Machine-learning estimates, not calculations

Calculations on Ca on Ga's site next to Y on Ga's site in wurtzite GaN [P63mc] with surrogate HSE06 hybrid DFT (remark: shallow levels aren't counted) yield an E(+/0) - E_VBM of 0.11 eV. With estimated HSE06 hybrid DFT, we obtain for the In–Be complex (In(C)–Be(C)) in C [#227] a binding energy (isolated defects minus complex) for EF at the VBM of 6.21 eV. With ML-estimated HSE06 hybrid DFT, we obtain for the Sb–Nb complex (Sb(W)–Nb(W)) in 2H-WS2 [#194] a binding energy (isolated defects minus complex) for EF at the CBM of -0.57 eV. With ML-predicted HSE06 hybrid DFT, we obtain for the Li–C complex (Li(i)–C(B)) in hexagonal BN (remark: shallow levels aren't counted) an E_CBM - E(2+/+) of 3.39 eV.